crystal; space group; functional; result
K2VMnH6; Fm-3m; ML-r2SCAN+rVV10; m_h 7 m_0
Fr4Rb2LaGdCl12; Amm2; ML-r2SCAN+rVV10; m_h 7 m_0
Gd2Br2Cl; C2/m; ML-r2SCAN+rVV10; m_h 5 m_0
Hg3CdS4; I-42m; ML-r2SCAN+rVV10; m_h 0.8 m_0
Co3CrO8; Cc; ML-r2SCAN+U; m_h 4 m_0
Ba4Sr2Ga3Ge3P3; P6_3; ML-r2SCAN+rVV10; m_h 0.7 m_0
Sc4N2Se3; C2/m; ML-r2SCAN; m_h 0.6 m_0
ZnBeTe2; Cm; ML-r2SCAN+rVV10; m_h 0.4 m_0
Al4Ti3Sb4SiO24; Pmm2; ML-r2SCAN+rVV10, averaged at 300 K; average hole effective mass 1.7 m_0
BaSrHf2Al4O12; Cc; ML-r2SCAN; m_h 5 m_0
Ba3Mg2Al2O8; P6_3mc; ML-r2SCAN; m_h 5 m_0
MgNb2S4; Pnnm; ML-r2SCAN+rVV10; m_h 0.6 m_0
C14H12N4O3S; P2_1; ML-r2SCAN+rVV10; m_h 9 m_0
CsZnScSe3; Cmcm; ML-r2SCAN+rVV10; m_h 0.6 m_0
Sr8SeS7; Fm-3m; ML-HSE06 with spin-orbit coupling where it matters, averaged at 300 K; average hole effective mass (HSE06) 0.9 m_0
SrSn(BO3)2; R-3; ML-r2SCAN; m_h 4 m_0
Mg2As3I; C2/c; ML-r2SCAN+rVV10; m_h 0.8 m_0
CAsS4; P-42c; ML-r2SCAN+rVV10; m_h 2.5 m_0
Sr2Tl2TeSeBr2; C2/c; ML-r2SCAN+rVV10; m_h 0.7 m_0
C14H18BrFO3; P-1; ML-r2SCAN+rVV10; m_h 13 m_0
CsMg3Cl7; C2/m; ML-r2SCAN+rVV10; m_h 4 m_0
Na2UGeO6; P4_2/m; ML-r2SCAN; m_h 5 m_0
KTl2InBr4; P2/m; ML-r2SCAN+rVV10; m_h 0.4 m_0
Ba2YScAg2Se6; Cmc21; ML-r2SCAN+rVV10; m_h 0.6 m_0